Machine-learning estimates, not calculations

[ML-estimated HSE06] monoclinic ZrO2, B on Zr's site next to interstitial F: complex binding energy, B_Zr(-1) + F_i(-1) → B_Zr–F_i(-2) = 0.42 eV
[surrogate HSE06] 4H-SiC (P63mc), Mg_Si-N_Si pair: binding energy evaluated at the conduction band's bottom = 0.09 eV